Estimates, from a fitted model

Short answer: ML-estimated ionisation potential of CdSnSb2 is 4.71 electronvolts.